Machine-learning estimates, not calculations

* film of Co(110) [Fm-3m] on Ba2OTe(001) [P4/nmm]: ML-estimated r2SCAN+rVV10 (remark: this method failed a lab check: work of separation) work of separation 0.84 J/m^2
* film of Ir3Si(101) [I4/mcm] on ScB12(111) [Fm-3m]: ML-estimated r2SCAN+rVV10 work of separation 5.44 J/m^2
* film of Sn(101) [I4_1/amd] on InSe(0001) [P6_3/mmc]: ML-estimated r2SCAN+rVV10 (remark: this method failed a lab check: work of separation) work of separation 0.32 J/m^2
* film of Ta4AlC3(0001) [P6_3/mmc] on LaNbO4(110) [C2/c]: ML-estimated r2SCAN+rVV10 (remark: this method failed a lab check: work of separation) work of separation 1.1 J/m^2
* film of TiGa3(101) [I4/mmm] on B(11-20) [R-3m]: ML-estimated r2SCAN+rVV10 (remark: this method failed a lab check: work of separation) work of separation 3.02 J/m^2
* P21/m HfS3(001) on Fm-3m Na2S(110): ML-estimated r2SCAN+rVV10 work of separation 0.31 J/m^2
* film of YMg(111) [Pm-3m] on CaHBr(001) [P4/nmm]: ML-estimated r2SCAN+rVV10 (remark: this method failed a lab check: work of separation) work of separation 0.39 J/m^2
* film of YPt2(110) [Fd-3m] on MgF2(100) [P4_2/mnm]: ML-estimated r2SCAN+rVV10 (remark: this method failed a lab check: work of separation) work of separation 1.01 J/m^2
* film of Al(100) [Fm-3m] on LaInO3(110) [Pnma]: ML-estimated r2SCAN+rVV10 (remark: this method failed a lab check: work of separation) work of separation 1.7 J/m^2
* film of Ti3B4(001) [Immm] on TaN(100) [Fm-3m]: ML-estimated r2SCAN+rVV10 work of separation 5.15 J/m^2
* Im-3m Na(100) on C2/m TiO(201): ML-estimated r2SCAN+rVV10 work of separation 1.03 J/m^2
* Pm-3m ZrRh3(110) on Fm-3m BaF2(111): ML-estimated r2SCAN+rVV10 (remark: this method failed a lab check: work of separation) work of separation 1.06 J/m^2
* I41/amd Mo2N(001) on Pm-3m YPd3(111): ML-estimated r2SCAN+rVV10 work of separation 2.89 J/m^2
* Pm-3m ZrRh3(110) on P63/mmc Co(10-10): ML-estimated r2SCAN+rVV10 work of separation 4.46 J/m^2
* film of AgAlO2(10-10) [P6_3/mmc] on Ba2CaWO6(001) [I4/m]: ML-estimated r2SCAN+rVV10 work of separation 0.68 J/m^2
* film of Ni3Se2(11-20) [R32] on Mo5Si3(110) [I4/mcm]: ML-estimated r2SCAN+rVV10 work of separation 4.17 J/m^2
* film of SrAgP(0001) [P6_3/mmc] on BaMg2P2(0001) [P-3m1]: ML-estimated r2SCAN+rVV10 work of separation 1.42 J/m^2
* film of Pd7Se4(010) [P2_12_12] on Ag(111) [Fm-3m]: ML-estimated r2SCAN+rVV10 work of separation 1.8 J/m^2
* film of Au(110) [Fm-3m] on SrCuAs(10-10) [P6_3/mmc]: ML-estimated r2SCAN+rVV10 (remark: this method failed a lab check: work of separation) work of separation 1.87 J/m^2
* P63/mmc Ti(0001) on P-3m1 Sc2C(01-11): ML-estimated r2SCAN+rVV10 work of separation 3.06 J/m^2
* Au(111) on top of CeO2(111) (fluorite structure): ML-estimated r2SCAN+rVV10 (remark: this method failed a lab check: a work of adhesion's change between two substrates) work of separation 0.67 J/m^2
* film of FeP2(010) [Pnnm] on Mg2Sn(111) [Fm-3m]: ML-estimated r2SCAN+rVV10 work of separation 1.1 J/m^2
* film of TiB(101) [Pnma] on Nb3Sn(100) [Pm-3n]: ML-estimated r2SCAN+rVV10 work of separation 4.21 J/m^2
* film of Mo2C(101) [Pbcn] on Sr2NI(0001) [R-3m]: ML-estimated r2SCAN+rVV10 (remark: this method failed a lab check: work of separation) work of separation 0.64 J/m^2
* film of ZrGe(110) [Pnma] on HfH2(101) [I4/mmm]: ML-estimated r2SCAN+rVV10 work of separation 1.86 J/m^2
* film of TaIr3(111) [Pm-3m] on BaMoO3(111) [Pm-3m]: ML-estimated r2SCAN+rVV10 work of separation 4.05 J/m^2
* film of ScS(100) [Fm-3m] on Na2Te(111) [Fm-3m]: ML-estimated r2SCAN+rVV10 (remark: this method failed a lab check: work of separation) work of separation 0.24 J/m^2
* film of CoSi2(110) [Fm-3m] on Ag2BaGeS4(110) [I-42m]: ML-estimated r2SCAN+rVV10 (remark: this method failed a lab check: work of separation) work of separation 1.38 J/m^2
* film of Ti2GaC(0001) [P6_3/mmc] on CdAs2(100) [I4_122]: ML-estimated r2SCAN+rVV10 (remark: this method failed a lab check: work of separation) work of separation 3.22 J/m^2
* film of TiAl(001) [P4/mmm] on ZrAl3(001) [I4/mmm]: ML-estimated r2SCAN+rVV10 work of separation 5.03 J/m^2
* film of CdAs2(100) [I4_122] on BaCu2Se2(001) [Pnma]: ML-estimated r2SCAN+rVV10 work of separation 1 J/m^2
* film of Sm2O2S(0001) [P-3m1] on PtS(100) [P4_2/mmc]: ML-estimated r2SCAN+rVV10 work of separation 1.17 J/m^2